Machine-learning estimates, not calculations

We ran ML-estimated r2SCAN on Ag on the Si site paired with a Si vacancy in NiSi (Pnma) (orthorhombic) and found that its migration barrier is 1.88 eV. We ran ML-HSE06 on the N_Ga-Zr_Ga complex in wurtzite GaN and found that its fixed-charge binding energy for N_Ga(+1) + Zr_Ga(+1) → N_Ga–Zr_Ga(+2) is 0.08 eV.